Estimated by a model fitted to DFT

ordered Hf0.5Zr0.5O2 in Pc, In-Ta pair (In_Zr–Ta_Hf), an ordered alloy | ML-DFT-HSE06 | E_bind for (In_Zr–Ta_Hf)^{-4} from In_Zr^{-1} + Ta_Hf^{-3} (positive means attraction) -0.23 eV
bixbyite In2O3 in Ia-3, K on In's site next to P on O's site | ML-estimated DFT-HSE06 | E_bind for neutral defects (positive means attraction) 4.32 eV
α-Al2O3 in R-3c, Lu on Al's site next to Te on O's site | ML-estimated DFT-HSE06 | E_bind for (Lu_Al–Te_O)^{+2} from Lu_Al^{0} + Te_O^{+2} (positive means attraction) 0.82 eV
monoclinic Ga2O3, C-N pair (C_O–N_O) | estimated DFT-HSE06 | E_bind for (C_O–N_O)^{+4} from C_O^{+4} + N_O^{0} (positive means attraction) 1.74 eV
2H-MoS2 in P63/mmc, F on S's site next to Zn on Mo's site | estimated DFT-HSE06 | E_bind for (F_S–Zn_Mo)^{-2} from F_S^{0} + Zn_Mo^{-2} (positive means attraction) 1.57 eV
beta-Si3N4 in P63/m, Lu on Si's site next to interstitial Mn | estimated DFT-HSE06 | E_bind for (Lu_Si–Mn_i)^{-2} from Lu_Si^{-1} + Mn_i^{-1} (positive means attraction) -0.02 eV
4H-SiC, Be-N pair (Be_Si–N_i) | ML-predicted DFT-HSE06 | E_bind for (Be_Si–N_i)^{-2} from Be_Si^{-2} + N_i^{0} (positive means attraction) 0.95 eV
C-type Y2O3, pair made of In on the Y site and the vanadium interstitial | ML-DFT-HSE06 | E_bind for (In_Y–vanadium_i)^{-1} from In_Y^{-1} + vanadium_i^{0} (positive means attraction) 1 eV
AlN, Cl-O pair (Cl_N–O_i) | ML-estimated DFT-HSE06 | E_bind for neutral defects (positive means attraction) 6.17 eV
monoclinic ZrO2, Mo-Zn pair (Mo_Zr–Zn_Zr) | ML-estimated DFT-HSE06 | E_bind for (Mo_Zr–Zn_Zr)^{+1} from Mo_Zr^{+2} + Zn_Zr^{-1} (positive means attraction) 0.77 eV
wurtzite GaN in P63mc, Cl on N's site next to interstitial Ga | estimated DFT-HSE06 | E_bind for (Cl_N–Ga_i)^{+3} from Cl_N^{+2} + Ga_i^{+1} (positive means attraction) -1.08 eV
HfO2 in Pca21, Ca-Ni pair (Ca_Hf–Ni_i) | ML-DFT-HSE06 | E_bind for (Ca_Hf–Ni_i)^{-3} from Ca_Hf^{-2} + Ni_i^{-1} (positive means attraction) 0.11 eV
alpha-quartz SiO2 in P3221, Mg on Si's site next to a vacancy of Si | ML-predicted DFT-HSE06 | E_bind for (Mg_Si–Vac_Si)^{-5} from Mg_Si^{-2} + Vac_Si^{-3} (positive means attraction) -2.24 eV
InP, F-Mo pair (F_P–Mo_In) | ML-DFT-HSE06 | E_bind for neutral defects (positive means attraction) 1.04 eV
GaAs, Ag-Cr pair (Ag_Ga–Cr_i) | surrogate DFT-HSE06 | E_bind for (Ag_Ga–Cr_i)^{0} from Ag_Ga^{-1} + Cr_i^{+1} (positive means attraction) 1.18 eV
rutile SnO2 in P42/mnm, N on O's site next to interstitial H | ML-DFT-HSE06 | E_bind for (N_O–H_i)^{+1} from N_O^{0} + H_i^{+1} (positive means attraction) 0.11 eV
ZnO, S-Be pair (S_O–Be_i) | surrogate DFT-HSE06 | E_bind for EF at the VBM (positive means attraction) -0.15 eV
Si, Ag-Na pair (Ag_Si–Na_i) | ML-DFT-HSE06 | E_bind for (Ag_Si–Na_i)^{-2} from Ag_Si^{-2} + Na_i^{+1} + e⁻ (positive means attraction) 1.14 eV
rhombohedral LaAlO3 in R-3c, Si on Al's site next to W on Al's site | ML-estimated DFT-HSE06 | E_bind for neutral defects (positive means attraction) 0.51 eV
h-BN in P63/mmc, Mg-Na pair (Mg_B–Na_i) | ML-predicted DFT-HSE06 | E_bind for (Mg_B–Na_i)^{+1} from Mg_B^{0} + Na_i^{+1} (positive means attraction) 1.33 eV
2H-WS2 in P63/mmc, Re-Se pair (Re_W–Se_S) | estimated DFT-HSE06 | E_bind for neutral defects (positive means attraction) -0.06 eV
romarchite (SnO), Be-Li pair (Be_i–Li_i) | ML-DFT-HSE06 | E_bind for neutral defects (positive means attraction) -0.14 eV
α-BeO, Ge-H pair (Ge_Be–H_i) | ML-DFT-HSE06 | E_bind for neutral defects (positive means attraction) 2.05 eV
hafnon (HfSiO4), As-B pair (As_Hf–B_Si) | ML-DFT-HSE06 | E_bind for (As_Hf–B_Si)^{-2} from As_Hf^{-1} + B_Si^{-1} (positive means attraction) -0.04 eV
InGaZnO4 in P2/m, Si-vacancy pair (Si_In–Vac_Zn), an ordered alloy | ML-DFT-HSE06 | E_bind for (Si_In–Vac_Zn)^{-1} from Si_In^{+1} + Vac_Zn^{-2} (positive means attraction) 0.94 eV
Ge, pair made of a substitutional vanadium atom and the H interstitial | ML-predicted DFT-HSE06 | E_bind for EF at the CBM (positive means attraction) 0.59 eV
tetragonal SrTiO3 in I4/mcm, In-Y pair (In_Ti–Y_Ti) | ML-DFT-HSE06 | E_bind for neutral defects (positive means attraction) 0 eV
CuAu-I ordered In0.5Ga0.5As, Cu-Li pair (Cu_In–Li_i), an ordered alloy | surrogate DFT-HSE06 | E_bind for neutral defects (positive means attraction) 1.12 eV
diamond (C), pair made of the H interstitial and the vanadium interstitial | ML-predicted DFT-HSE06 | E_bind for (H_i–vanadium_i)^{-1} from H_i^{-1} + vanadium_i^{0} (positive means attraction) 2.08 eV
cubic Sc2O3 in Ia-3, As on O's site next to Be on Sc's site | ML-predicted DFT-HSE06 | E_bind for (As_O–Be_Sc)^{0} from As_O^{+1} + Be_Sc^{-1} (positive means attraction) 2.02 eV